Estimates for ideal, clean interfaces

According to ML-predicted r2SCAN+rVV10, P-3m1 HfSe2(0001) on Pmn21 Ag3AsS4(010) has a work of separation (WoS) of 0.28 J/m2. At the ML-predicted r2SCAN+rVV10 level, FeNi3(111)/cubic GeTe(111) (remark: this method failed a lab check: work of separation) shows a work of separation (WoS) of 1.61 J/m2. According to ML-predicted r2SCAN+rVV10, Pd(001) on top of LaGaO3(010) (remark: this method failed a lab check: a work of adhesion's change between two substrates) has an interfacial cleavage energy of 2.04 J/m2. At the ML-predicted r2SCAN+rVV10 level, SrHg(110)/SrN6(113) (remark: this method failed a lab check: work of separation) shows a work of separation (WoS) of 0.69 J/m2. At the ML-predicted r2SCAN+rVV10 level, CoSn2(101)/BaNb4O6(100) shows a work of separation (WoS) of 1.79 J/m2. At the ML-predicted r2SCAN+rVV10 level, Cs2O(0001)/TlAgTe(001) shows a work of separation (WoS) of 0.3 J/m2. According to ML-predicted r2SCAN+rVV10, Ta2N(11-2-1)/K2HgO2(110) (remark: this method failed a lab check: work of separation) has a work of separation (WoS) of 2.25 J/m2. According to ML-predicted r2SCAN+rVV10, YB2(10-11)/PbS(110) (remark: this method failed a lab check: work of separation) has a work of separation (WoS) of 1.66 J/m2. According to ML-predicted r2SCAN+rVV10, RbMnF3(100)/AlInAs2(100) [zincblende (110)] has a work of separation (WoS) of 1.13 J/m2. At the ML-predicted r2SCAN+rVV10 level, NbAs(001)/Zr2Se(110) shows a work of separation (WoS) of 3.91 J/m2. According to ML-predicted r2SCAN+rVV10, BiCuS2(001)/Ag2ZnSiS4(010) has a work of separation (WoS) of 0.73 J/m2. At the ML-predicted r2SCAN+rVV10 level, Ru(0001) on top of rutile-structured TiO2(100) (remark: this method failed a lab check: a work of adhesion's change between two substrates) shows an interfacial cleavage energy of 1.32 J/m2.